non-crystalline Zr0.43Hf0.36Ti0.14Ta0.07O2.035 by ML-r²SCAN (remark: a learned potential made the glass) => static dielectric constant 22
amorphous Hf56Zr23Ti21 oxide by ML-r²SCAN (remark: a learned potential made the glass) => static dielectric constant 22